{"compound": "HfCoS3", "space_group": "R-3", "system": "Al-for-Hf substitution", "method": "ML-r²SCAN+rVV10 with HSE06 band edges", "remark": "further charges may be stable", "trap level E_t − E_v (0/−1) [eV]": 0.14}
{"compound": "ScFe3BiAu2O9", "space_group": "P3221", "method": "ML-r²SCAN+U and HSE06", "high-frequency dielectric constant ε_∞": 5.70}
{"compound": "Al6Ni3Fe", "space_group": "Fm-3m", "method": "ML-r2SCAN", "G-modulus [GPa]": 87}
{"compound": "(NH4)2Pd(C2O4)2·2H2O", "space_group": "P21/c", "method": "ML-r²SCAN+rVV10", "effective hole mass [m_e]": 12.5}
{"compound": "Rh2NbTi3", "space_group": "P-3m1", "system": "(11-20) facet", "method": "an ML model of the study of adsorption in HSE06+D4 (starting from r²SCAN's structures)", "adsorption energy ΔE_H calculated with HSE06+D4 [eV]": -1.31}
{"compound": "SmBS3", "space_group": "Pnma", "system": "(101) surface", "method": "ML-r²SCAN+rVV10", "remark": "4f levels left out", "VBM depth below vacuum [eV]": 6.14}
{"compound": "Sn3Hf5O", "space_group": "P63/mcm", "system": "(11-21) facet", "method": "ML-r²SCAN+rVV10", "electron work function [eV]": 4.06}
{"compound": "SrZrO3/Pb0.5Ca0.5SnO3 (substrate: BaTiO3(001))", "method": "an ML model of a dielectric-dependent hybrid with spin–orbit coupling", "remark": "this method failed a lab check", "E_v(SrZrO3) - E_v(Ca0.5Pb0.5SnO3) [eV]": -1.23}
{"compound": "amorphous Sb35Se45Te20", "method": "ML-r²SCAN+D3", "remark": "a learned potential made the glass", "per-atom formation energy [eV per atom]": -0.12}
{"compound": "N15PdP16", "space_group": "R3", "method": "ML-r²SCAN, quasi-harmonic to first order", "direction-averaged linear expansion coefficient α_L(300 K) computed with the r2SCAN functional [10⁻⁶/K]": 4.9}
{"compound": "Mg2BaSb2", "space_group": "P-3m1", "system": "Ni-for-Mg substitution, Δμ at the growth limit of lowest defect ΔH_f", "method": "ML-r²SCAN+rVV10 with HSE06 band edges", "remark": "further charges may be stable", "formation energy for E_F in the middle of the band gap [eV]": 1.49}
{"compound": "Am2Ba4Se9S3", "space_group": "P21", "method": "ML-r²SCAN+rVV10", "estimated band gap [eV]": 0.00}
{"compound": "In0.5625Ga0.4375As0.9375P0.0625/CdSe0.25S0.75 (substrate: InP(001))", "method": "ML-HSE06 with spin–orbit coupling", "remark": "this method failed a lab check", "E_c(CdS0.75Se0.25) - E_c(In0.5625Ga0.4375As0.9375P0.0625) [eV]": 0.04}
{"compound": "AmFeZnO6", "space_group": "Cmmm", "method": "ML-r²SCAN+U", "effective mass of electrons [m_e]": 5.4}
{"compound": "Fd-3m Bi2Ru2O7(100) on Fm-3m PbSe(100)", "method": "ML-r²SCAN+rVV10 with HSE06 band edges", "remark": "this method failed a lab check", "Schottky barrier Φ_n [eV]": 0.03}
{"compound": "Ir2SrBaO5", "space_group": "Pnma", "method": "ML-r²SCAN+U", "bulk modulus B [GPa]": 128}